Q: What does ML-r2SCAN+rVV10 give for AgCd₂GaS₄(110) on a HfH₂(101) substrate, fit 2 (remark: this method failed a lab check)?
A: The work of separation is 1.16 J m-2.

Q: What does ML-HSE06 with spin–orbit coupling give for MgS/GaAsSb (6.25% Sb) on In₀.₁₂₅Al₀.₈₇₅As(001) (remark: this method failed a lab check)?
A: The conduction band offset (GaAs₀.₉₃₇₅Sb₀.₀₆₂₅ relative to MgS) is -0.68 eV.